Nb2CoCa2O8 (C2/c, No. 15) by ML-r2SCAN+U (remark: without LO-TO splitting) -> highest phonon wavenumber at q = 0 (without LO–TO splitting) 822 cm⁻¹
non-crystalline Ge35As25Se40 by an ML model of a learned potential -> dens. 4.57 g/cm3